Estimated by a model fitted to DFT

| crystal | method | remark | result |
|---|---|---|---|
| In (101)/SnO2 (100) interface | estimated r2SCAN+rVV10 | this method failed a lab check: a work of adhesion's change between two substrates | work of interfacial separation per unit area 1.01 J m⁻² |
| fcc Ac (111) deposited on hexagonal CdS (10-10) | estimated r2SCAN+rVV10 | this method failed a lab check: work of separation | interface separation energy 1.56 J m⁻² |
| fcc Cu (110) deposited on hexagonal Be (0001) | estimated r2SCAN+rVV10 | - | interface separation energy 3.15 J m⁻² |
| zinc-blende BeTe (110) deposited on orthorhombic BiInO3 (100) | estimated r2SCAN+rVV10 | - | interface separation energy 1.65 J m⁻² |
| P4/nmm LaOF(100) on R-3m Sr2NI(0001) | estimated r2SCAN+rVV10 | - | interface separation energy 0.21 J m⁻² |
| β-Mo2N (100) deposited on tetragonal Ba2ZnN2 (001) | estimated r2SCAN+rVV10 | this method failed a lab check: work of separation | interface separation energy 1.26 J m⁻² |
| P3121 IrGe4(10-11) on I-42m Cu2CdSiTe4(001) | estimated r2SCAN+rVV10 | this method failed a lab check: work of separation | interface separation energy 0.78 J m⁻² |
| hexagonal NbN (10-12) deposited on fcc Ag (111) | estimated r2SCAN+rVV10 | - | interface separation energy 2.58 J m⁻² |
| orthorhombic ZrSi (111) deposited on body-centered tetragonal In (001) | estimated r2SCAN+rVV10 | - | interface separation energy 1.53 J m⁻² |
| Fm-3m Al(111) on P-4m2 AlInAs2(100) [zincblende (110)] | estimated r2SCAN+rVV10 | this method failed a lab check: work of separation | interface separation energy 0.97 J m⁻² |
| cubic Co2MnGa (110) deposited on cubic Si (110) | estimated r2SCAN+rVV10 | this method failed a lab check: work of separation | interface separation energy 3.56 J m⁻² |
| cubic SnF3 (111) deposited on cubic Ge (111) | estimated r2SCAN+rVV10 | - | interface separation energy 0.58 J m⁻² |